Estimated by a model fitted to DFT

Within ML-estimated HSE06, the first-neighbour pair formed by the O monovacancy and Si occupying one Sn site in alpha-SnO (P4/nmm) (remark: shallow levels aren't counted) is found to have a ε(+2/0) above the valence band maximum of 0.38 eV.
The Re-on-Hf substitution adjacent to Na substituting for Hf in monoclinic HfO2 was studied in ML-predicted HSE06, where its binding energy associated with Na_Hf(-3) + Re_Hf(-1) → Na_Hf–Re_Hf(-4) equals -0.48 eV.
Mg substituting for Ga paired with Ti in place of one Ga atom in zinc-blende GaP was studied in ML-predicted HSE06 (remark: shallow levels aren't counted), where its 0/-1 level relative to the VBM equals 1.36 eV.
Within estimated HSE06, a chlorine atom at an interstitial site next to an extra, interstitial oxygen atom in bixbyite In2O3 is found to have a complex binding energy, Cl_i(+1) + O_i(0) → Cl_i–O_i(+1) of 0.31 eV.
Within surrogate HSE06, the V_N-Cr_i pair in wurtzite AlN (remark: shallow levels aren't counted) is found to have a distance of the -1/-2 level below the conduction band of 0.16 eV.
Within ML-estimated r2SCAN, diffusing Ca interstitials in charge state +2 in LiTaO3 (R3c) (rhombohedral) is found to have a migration barrier of 2.04 eV.
A single C interstitial in the first coordination shell of Cd at a site normally held by Ce in fluorite CeO2 was studied in estimated HSE06 (remark: shallow levels aren't counted), where its transition level above valence band (-2/-3) equals 3.44 eV.
W(i), q = +4 in monoclinic ZrO2 was studied in estimated HSE06, where its energy barrier for diffusion (excluding formation) equals 2.44 eV.